Compound & Space group & System & Method & Adsorption energy of H by RPBE [eV] \\
\hline
monoclinic CsBiCl4 & C2/c & (11-2) facet & ML-RPBE & 1.3 \\